Learned estimates of DFT results for materials that may not exist (not first-principles results)

When the tetragonal PtAu₂Ir₄(112) surface [#123] is calculated with ML-r²SCAN, the surface energy is 1.72 J/m2. When Y4PSeS2 [P2/m] is calculated with ML-r²SCAN (remark: without LO-TO splitting), the top optical phonon is 308 cm-1. We ran ML-r²SCAN on WC on an InGaP₂ (001) substrate and found that its interface energy is 2.15 J/m². We ran ML-r²SCAN on the Al–Ca antisite pair in orthorhombic Ca₂Al₂O₅ (dicalcium aluminate) [#46] (charge: 0) and found that its energy to exchange two nearby atoms is 3.47 eV. When monoclinic CsGe₂I₅ [#12] is calculated with ML-r²SCAN+rVV10, the hole mass is 0.35 m_e. We ran ML-r²SCAN on the hexagonal ErMgSi(101̄0) surface [#194] and found that its work function is 3.20 eV. We ran ML-r²SCAN+U on rhombohedral BaFe₃AsO₇ [#166] and found that its energy of formation is -1.86 eV/atom. We ran ML-r²SCAN+rVV10 on cubic PbSe (110)/orthorhombic CaSO₄ (100) (remark: this method failed a lab check) and found that its work of separation is 0.36 J/m².